Estimated by a model fitted to DFT

1. C40 TaGe₂(101̄0)/cubic CaS(100): estimated r²SCAN+rVV10 (remark: this method failed a lab check: work of separation) work of separation W_sep 1.27 J/m²
2. P-6m2 WC(11-20) on I41/amd Sn(110): estimated r²SCAN+rVV10 work of separation W_sep 2.67 J/m²
3. C15 NdMg₂(110)/fcc Pb(110): estimated r²SCAN+rVV10 work of separation W_sep 1.62 J/m²
4. orthorhombic TiGe₂(111)/cubic Ge(100): estimated r²SCAN+rVV10 (remark: this method failed a lab check: work of separation) work of separation W_sep 1.58 J/m²
5. Fm-3m TbTe(100) on Pm-3m SrMg(100): estimated r²SCAN+rVV10 work of separation W_sep 1.03 J/m²
6. L21 Co₂FeAl(110)/tetragonal InGaP₂(100) [zincblende (110)]: estimated r²SCAN+rVV10 (remark: this method failed a lab check: work of separation) work of separation W_sep 2.62 J/m²
7. scheelite CaWO₄(001)/tetragonal AgYTe₂(001): estimated r²SCAN+rVV10 work of separation W_sep 0.58 J/m²
8. rhombohedral MgAl₂Se₄(0001)/cubic Rb₂O(100): estimated r²SCAN+rVV10 work of separation W_sep 0.25 J/m²
9. orthorhombic MoO₃(100)/Ruddlesden-Popper Ca₃Ti₂O₇(100): estimated r²SCAN+rVV10 work of separation W_sep 0.64 J/m²
10. R-3m Ti5Al2C3(0001) on Fm-3m YH2(110): estimated r²SCAN+rVV10 work of separation W_sep 1.85 J/m²
11. rhombohedral IrF₃(101̄1)/rock-salt CdO(100): estimated r²SCAN+rVV10 work of separation W_sep 1.28 J/m²
12. P42/mmc PtS(100) on F-43m ZnTe(110): estimated r²SCAN+rVV10 work of separation W_sep 0.84 J/m²